Learned estimates of DFT results for materials that may not exist.

ML-DFT-r2SCAN predicts that Zr6GaN3 (space group #11) has an enthalpy of formation of -1.30 eV per atom. ML-DD-RSH-CAM gives Pr on Ca's site in Ca3In2Si3O12 (space group Ia-3d) (remark: further charges may be stable; 4f levels left out) an E(+1/0) - E_VBM of 6.70 eV. ML-DFT-r2SCAN predicts that amorphous (B2O3)0.561(Ta2O5)0.308(ZrO2)0.131 (remark: a learned potential made the glass) has a static relative permittivity of 9.2. ML-DFT-HSE06 predicts that Cu2SeBr2 (space group #12) has an estimated bandgap of 0.19 eV.